Estimates, from a fitted model

# ML-estimated thermal conductivity [W/(cm K)]; ML-estimated bulk modulus [GPa]; ML-estimated melting point [K]; ML-estimated formation enthalpy [eV/at.]
Sc1.45Yb0.55Si2O7: 0.052 163 2118 -3.52
Y2Se5O13: 0.0170 35.4 910 -1.74
aluminum monotelluride: 0.079 27.9 1198 -0.52
Ba5Co2Ge3S13: 0.0103 42.3 1443 -1.41
Lu3Bi5O12: 0.0158 76 1527 -2.23
Tl3VGa6Se13: 0.0055 29.0 1004 -0.66
Y3Co5O12: 0.077 190 2038 -2.36
RbCo(CrO4)2: 0.0227 32.0 1046 -1.73
AlSBr: 0.0254 13.7 849 -1.39
BeSiAs2: 0.63 87 1697 -0.29
CuMn1.1Ge0.9S4: 0.0145 62 1066 -0.65
Zn0.8Be0.2Se: 0.050 71 1637 -0.88
Al67Cu10.88W22.12: 0.193 142 1652 -0.21
magnesium germanium arsenide: 0.084 63 1056 -0.34
SrMgO2: 0.057 112 2241 -3.03
K3S3Si2O13: 0.0216 45.5 981 -2.21